Estimated by a model fitted to DFT

According to ML-estimated HSE06, a complex of a single Si atom replacing Ga and one As atom in place of a host O atom at nearest-neighbour separation in β-Ga2O3 has a binding energy (positive if they attract) (As_O(+1) + Si_Ga(+1) → As_O–Si_Ga(+2)) of -0.48 eV.

At the ML-predicted HSE06 level, the I_S-Si_Mo complex in bulk 2H-MoS2 shows a binding energy evaluated at mid-gap of 1.1 eV.

According to ML-HSE06, Si on W's site next to interstitial Na in 2H-WSe2 has a binding energy (positive if they attract) (Fermi level at the valence band's top) of 0.1 eV.

At the estimated HSE06 level, a Zn_Zr substitution next to an extra, interstitial H atom in monoclinic ZrO2 [P21/c] shows a binding energy when E_F lies at the conduction band's bottom of -0.1 eV.

At the surrogate HSE06 level, a complex of indium at a silicon site and phosphorus substituting for carbon in 4H-SiC shows a binding energy for all-neutral constituents of 3.17 eV.

At the ML-HSE06 level, Pd_i(+2) in LaAlO3 (rhombohedral) shows a hopping barrier for long-range diffusion of 1.69 eV.

At the ML-estimated r2SCAN level, S(i) [+2] in SiO2 [P3221] (α-quartz) shows a kinetic barrier to long-range diffusion of 0.95 eV.

At the ML-HSE06 level, the V_Si-Fe_i pair in c-Si (remark: shallow levels aren't counted) shows a ε(-1/-2) − E_V of 1.1 eV.

At the ML-HSE06 level, interstitial Co next to interstitial H in monoclinic HfO2 [P21/c] (remark: shallow levels aren't counted) shows a transition level above valence band (+2/0) of 3.68 eV.

At the ML-HSE06 level, the As_N-Sc_Al complex in wurtzite AlN [P63mc] (remark: shallow levels aren't counted) shows a transition level above valence band (+3/+2) of 0.55 eV.

According to ML-predicted HSE06, the first-neighbour pair formed by substitutional Ta on the Al site and substitutional C on the Al site in sapphire (Al2O3) has a neutral complex dissociation energy of 3.33 eV.

At the ML-HSE06 level, substitutional fluorine on the nitrogen sublattice paired with lanthanum substituting for gallium in alpha-GaN shows a binding energy (positive if they attract) (F_N(+2) + La_Ga(0) → F_N–La_Ga(+2)) of 0.74 eV.

At the ML-estimated HSE06 level, Bi substituting for Ge next to a vacancy on the Ge site in germanium (remark: shallow levels aren't counted) shows a transition level above valence band (-1/-2) of 0.42 eV.

According to ML-estimated HSE06, a complex of a Cu atom occupying a Ga site and an extra, interstitial Ni atom in zinc-blende GaAs has a binding energy (positive if they attract) (Cu_Ga(-1) + Ni_i(+1) → Cu_Ga–Ni_i(0)) of 1.19 eV.

At the ML-HSE06 level, the Cu_Ge-O_i pair in argutite (GeO2) shows a neutral binding energy of 1.65 eV.

At the ML-HSE06 level, Ga on O's site next to W on La's site in hexagonal La2O3 shows a binding energy (positive if they attract) (Ga_O(0) + W_La(+1) → Ga_O–W_La(+1)) of 1.94 eV.

At the surrogate HSE06 level, aluminum on the silicon site paired with germanium substituting for hafnium in hafnon, HfSiO4 (remark: shallow levels aren't counted) shows a transition level for 0/-1 relative to the VBM of 0.87 eV.

At the ML-HSE06 level, Sn on C's site next to Te on C's site in diamond shows a binding energy of the complex formed via Sn_C(0) + Te_C(+1) → Sn_C–Te_C(+1) of -1.61 eV.

According to ML-estimated HSE06, a vacant N site in the first coordination shell of a vacancy on the N sublattice in beta-Si3N4 (remark: shallow levels aren't counted) has an energy of the 0/-1 transition above the valence band top of 3.31 eV.

According to ML-estimated r2SCAN, Ta interstitial [+5] in ZnSe (zinc-blende) has a diffusion barrier of 1.82 eV.

According to ML-HSE06, one Nb atom in place of a host In atom and an extra C atom between lattice sites side by side in bixbyite In2O3 (remark: shallow levels aren't counted) has a +2/+1 level below the conduction band minimum of 0.38 eV.

According to ML-estimated HSE06, a complex of gallium substituting for boron and a sodium atom at an interstitial site in h-BN [P63/mmc] (remark: shallow levels aren't counted) has a thermodynamic charge transition level (+1/-1) from the valence band of 3.77 eV.

According to ML-estimated HSE06, the 1NN complex of the Cr interstitial with Fe on the Ti sublattice in anatase TiO2 (remark: shallow levels aren't counted) has a thermodynamic charge transition level (+1/0) from the valence band of 2.73 eV.

At the surrogate HSE06 level, Cu substituting for Zn in the first coordination shell of the Ta-on-Zn substitution in wurtzite ZnO shows a pair binding energy (Cu_Zn(0) + Ta_Zn(+1) + e⁻ → Cu_Zn–Ta_Zn(0)) of 0.63 eV.